Machine-learning estimates, not calculations

With ML-DFT-HSE06, we obtain for an yttrium-on-silicon substitution adjacent to a fluorine interstitial (Y_Si–F_i) in α-quartz SiO2 in P3221 a binding energy (positive if they attract) (between neutral defects) of 1.78 eV.
Calculations on F on S's site next to interstitial Ni in 2H-MoS2 in P63/mmc with surrogate DFT-HSE06 yield a binding energy (positive if they attract) (Fermi level at the valence band's top) of -0.21 eV.
Calculations on a silicon-on-nitrogen substitution adjacent to a nitrogen vacancy (SiN–VN) in wurtzite GaN with estimated DFT-HSE06 yield a binding energy (positive if they attract) (Si_N(-1) + v_N(0) → Si_N–v_N(-1)) of 0.88 eV.
With surrogate DFT-HSE06, we obtain for a nitrogen-on-oxygen substitution adjacent to a hafnium vacancy (NO–VHf) in baddeleyite-type HfO2 a binding energy (positive if they attract) (Fermi level at the host's own trapped hole's level) of 3.74 eV.
Calculations on a beryllium interstitial adjacent to a chlorine interstitial (Be_i–Cl_i) in diamond cubic Si in Fd-3m with surrogate DFT-HSE06 yield a binding energy (positive if they attract) (Be_i(0) + Cl_i(+1) → Be_i–Cl_i(+1)) of 1.2 eV.
Calculations on a carbon-on-gallium substitution adjacent to a lithium-on-gallium substitution (CGa–LiGa) in beta-Ga2O3 in C2/m with ML-predicted DFT-HSE06 yield a binding energy (positive if they attract) (C_Ga(+1) + Li_Ga(-2) → C_Ga–Li_Ga(-1)) of 1.4 eV.
With ML-predicted DFT-HSE06, we obtain for a carbon-on-zirconium substitution adjacent to a chromium interstitial (C_Zr–Cr_i) in monoclinic ordered Hf0.5Zr0.5O2 in Pc (an ordered alloy) a binding energy (positive if they attract) (C_Zr(-2) + Cr_i(0) → C_Zr–Cr_i(-2)) of 2.53 eV.
Calculations on indium at a substitutional site adjacent to magnesium at a substitutional site (InC–MgC) in cubic C in Fd-3m with ML-DFT-HSE06 yield a binding energy (positive if they attract) (In_C(-1) + Mg_C(0) → In_C–Mg_C(-1)) of 5.71 eV.
With estimated DFT-HSE06, we obtain for an arsenic-on-silicon substitution adjacent to a sodium interstitial (As_Si–Na_i) in 4H-SiC in P63mc a binding energy (positive if they attract) (between neutral defects) of 0.35 eV.
With ML-predicted DFT-HSE06, we obtain for interstitial Ni next to interstitial Si in zinc-blende SiGe in F-43m (an ordered alloy) a binding energy (positive if they attract) (between neutral defects) of 0.66 eV.
With ML-estimated DFT-HSE06, we obtain for aluminum on the nitrogen site adjacent to a lithium interstitial (Al_N–Li_i) in 2H-AlN a binding energy (positive if they attract) (Al_N(0) + Li_i(+1) → Al_N–Li_i(+1)) of 0.61 eV.
Calculations on Mg on Si's site next to Zr on Si's site in beta-Si3N4 in P63/m with surrogate DFT-HSE06 yield a binding energy (positive if they attract) (Mg_Si(-1) + Zr_Si(0) → Mg_Si–Zr_Si(-1)) of 0.17 eV.
Calculations on a copper interstitial adjacent to a manganese interstitial (Cu_i–Mn_i) in monoclinic ZrO2 with ML-estimated DFT-HSE06 yield a binding energy (positive if they attract) (Cu_i(+2) + Mn_i(+3) → Cu_i–Mn_i(+5)) of -0.8 eV.
With estimated DFT-HSE06, we obtain for a tantalum-on-boron substitution adjacent to a zirconium-on-boron substitution (TaB–ZrB) in c-BAs a binding energy (positive if they attract) (Fermi level at the conduction band's bottom) of 0.36 eV.
With ML-DFT-HSE06, we obtain for a tellurium-on-oxygen substitution adjacent to a chromium interstitial (Te_O–Cr_i) in bromellite (BeO) a binding energy (positive if they attract) (Te_O(+2) + Cr_i(+3) → Te_O–Cr_i(+5)) of -2.08 eV.
With estimated DFT-HSE06, we obtain for a chlorine-on-oxygen substitution adjacent to a carbon interstitial (Cl_O–C_i) in B4 ZnO a binding energy (positive if they attract) (Cl_O(+1) + C_i(0) → Cl_O–C_i(+1)) of -0.19 eV.
With ML-predicted DFT-HSE06, we obtain for a vacancy of O next to interstitial Co in alpha-Al2O3 in R-3c a binding energy (positive if they attract) (v_O(-2) + Co_i(-1) → v_O–Co_i(-3)) of 2.35 eV.
With ML-predicted DFT-HSE06, we obtain for a germanium-on-copper substitution adjacent to a sodium-on-copper substitution (GeCu–NaCu) in cubic Cu2O in Pn-3m a binding energy (positive if they attract) (between neutral defects) of 0.16 eV.
With estimated DFT-HSE06, we obtain for a magnesium-on-zinc substitution adjacent to a phosphorus-on-oxygen substitution (MgZn–PO) in monoclinic InGaZnO4 in P2/m (an ordered alloy) a binding energy (positive if they attract) (Mg_Zn(0) + P_O(+5) → Mg_Zn–P_O(+5)) of -0.22 eV.
Calculations on a rhenium-on-aluminum substitution adjacent to a hydrogen interstitial (Re_Al–H_i) in rhombohedral LaAlO3 with surrogate DFT-HSE06 yield a binding energy (positive if they attract) (Re_Al(+4) + H_i(+1) → Re_Al–H_i(+5)) of -0.46 eV.
Calculations on Ca on Sn's site next to Zn on Sn's site in rutile SnO2 in P42/mnm with ML-DFT-HSE06 yield a binding energy (positive if they attract) (between neutral defects) of 1.55 eV.
Calculations on a silver-on-yttrium substitution adjacent to a tantalum-on-yttrium substitution (AgY–TaY) in cubic Y2O3 in Ia-3 with ML-estimated DFT-HSE06 yield a binding energy (positive if they attract) (Ag_Y(-2) + Ta_Y(+1) → Ag_Y–Ta_Y(-1)) of 0.81 eV.
With surrogate DFT-HSE06, we obtain for a gallium-on-indium substitution adjacent to a lanthanum-on-indium substitution (GaIn–LaIn) in cubic In2O3 a binding energy (positive if they attract) (Fermi level at the host's own trapped hole's level) of 0.28 eV.
Calculations on a fluorine-on-oxygen substitution adjacent to a rhenium-on-titanium substitution (FO–ReTi) in anatase TiO2 with estimated DFT-HSE06 yield a binding energy (positive if they attract) (between neutral defects) of -0.11 eV.